A neutral O vacancy in AgPbGe2O7 (space group Imma) (O-rich) was studied in ML-r2SCAN, where its E_f equals 0.6 eV.